Calculated results with some random noise added

| Crystal | System | Method | Remark | Result |
|---|---|---|---|---|
| A-lanthanum sesquioxide | Si atom occupying a La lattice site adjacent to an O vacancy | approximate HSE | - | binding energy Eb (Fermi level at the host's own trapped hole's level, positive if bound) 0.33 eV |
| elemental silicon | S substitutional adjacent to the F interstitial | approximate HSE | - | binding energy Eb (S_Si⁺ + Fᵢ⁻ → (S_Si–Fᵢ)⁰, positive if bound) 1.58 eV |
| α-quartz germanium(IV) oxide | F atom occupying an O lattice site adjacent to a P atom occupying a Ge lattice site | approximate HSE | F_O–P_Ge(0) has rearranged away from the named sites | (2+/0) CTL above the VBM 3.91 eV |
| gallium(III) antimonide | antisite Ga on the Sb sublattice adjacent to a Zn atom occupying a Ga lattice site | approximate HSE | Ga_Sb(0) may not be converged | binding energy Eb (Ga_Sb⁰ + Zn_Ga⁻ → (Ga_Sb–Zn_Ga)⁻, positive if bound) 0.79 eV |